Machine-learning estimates, not calculations

surrogate HSE06 predicts that the Ta_Hf-Na_Hf complex in ferroelectric orthorhombic hafnium dioxide (remark: shallow levels aren't counted) has a (1+/0) defect level above the top of the valence band of 0.83 eV.
estimated HSE06 predicts that the Nb_Al-Cd_Al complex in corundum (aluminium oxide) (remark: shallow levels aren't counted) has a (0/1−) defect level above the top of the valence band of 5.53 eV.